Rough figures, taken from calculations and perturbed at random

approximate HSE predicts that the complex formed by interstitial hydrogen and a substitutional fluorine impurity at the oxygen site in polar orthorhombic hafnium(IV) oxide in Pca2₁ has an E_bind (neutral pair from neutral constituents, energy cost of separating the pair) of 3.29 eV.